According to ML-DFT-r2SCAN, Ba2SrCaAu (No. 123) has a plasma frequency of 2.39 eV.

At the ML-DFT-r2SCAN level, Sc6Zn7 (R-3m) shows a phonon-limited resistivity at 300 K of 50 μΩ cm.

At the ML-DFT-r2SCAN level, amorphous SiO2/HfO2 with an oxide layer of 75% Al and 25% Tc (remark: a learned potential made the glass; this method failed a lab check; the HfO2 is largely crystalline) shows a threshold shift of 0.041 V.

At the ML-DFT-r2SCAN level, neutral v_Cu in CeCuZn (No. 189) (Cu-rich) shows a formation energy of 0.84 eV.